formula; symmetry; functional; bulk modulus K [GPa]
K2Cu2Sn; C2/c; ML-r2SCAN+rVV10; 24.7